Q: What does ML-r²SCAN give for trigonal Fe2Cu2B (P312, No. 149)?
A: The estimated bandgap is 0.00 eV.

Task: estimate the ML-r²SCAN result for trigonal MgSrZnAs2 (P3m1, No. 156).
Answer: estimated bandgap 1.11 eV

Task: estimate the ML-r²SCAN result for BaCuTmPo3 (Cmcm) (remark: 4f levels left out).
Answer: estimated bandgap 0.70 eV

Task: estimate the ML-r²SCAN+rVV10 result for orthorhombic Al2GeTe (Pmc21, No. 26).
Answer: estimated bandgap 1.10 eV

Q: What does ML-r²SCAN+rVV10 give for hexagonal Ra4Mg8As7P (P63, No. 173)?
A: The estimated bandgap is 1.54 eV.

Task: estimate the ML-r²SCAN result for rhombohedral Th2C (R-3m, No. 166).
Answer: estimated bandgap 0.00 eV

Task: estimate the ML-r²SCAN result for hexagonal Hf4GaCu (P-6m2, No. 187).
Answer: estimated bandgap 0.00 eV

Q: What does ML-r²SCAN give for hexagonal Y3Sn3CuAuGa (P-6, No. 174)?
A: The estimated bandgap is 0.00 eV.